Estimates, from a fitted model

Hint: La₂GaPd₉ intermetallic has an ML-estimated Young's modulus of 140 gigapascals.
Slide 4: TiHf₄GeN₄ at a glance
ML-estimated modulus of elasticity: 312 gigapascals
-- ML-estimated Young modulus of HfMn₄Al₈ intermetallic (#139) is 220 GPa
Key facts about P₂S₃
• ML-estimated tensile modulus: 26.2 gigapascals